# Machine-learning estimates (not simulated directly)

crystal, space group, system, functional, ionization energy [eV]
Rh2O3, C2/m, (001) face, ML-r²SCAN+rVV10, 5.68